Provenance: each value below was estimated by a machine-learned model emulating the named method, and none was calculated or measured. Some random noise has been added.

The relaxed work of separation for the Mo(110)/rock salt-type ZrC(110) boundary decorated with Cl impurities at 3.2e14 cm⁻² (remark: not checked against measurements), according to ML-r2SCAN, is 2.2 J/m².
Note on a pair of adjacent defects in Ge (Fd-3m) comprising Ag on the Ge sublattice and interstitial S (remark: all defects neutral): pairwise binding energy with ML-HSE06 is 1.06 eV.
The dopant segregation energy that ML-r2SCAN assigns to the Ti interstitial at the interface of Si(001) with an overlayer of Sc5Sn3 (remark: an idealized interface) is about -1.67 eV.
The neutral complex binding energy for Sr occupying one Si site and the W_Ge substitutional defect in adjacent positions in the SiGe lattice, according to ML-HSE06, is 2.35 eV.
In the ML-HSE06 description of an extra Cl atom between lattice sites held at a cluster of four Sb substituted next to a vacancy in Ge (remark: all defects neutral), the incremental interstitial binding energy is about 0.8 eV.
Entry for the Ru(0001)/OsO2(110) (rutile structure) boundary decorated with F at 3.3 atoms per nm² (remark: this method has passed no lab check, and failed one on pairs that react): ML-r2SCAN+rVV10 film-substrate work of separation (including relaxation, with the impurity remaining on the surface where it is more stable) = 1.5 J/m².
Our ML-HSE06 estimate of the attachment energy (one extra neutral interstitial joining a neutral cluster, positive if bound) for an extra Na atom between lattice sites added to a vacancy whose nearest neighbours include four Mg in germanium is about 1.6 eV.
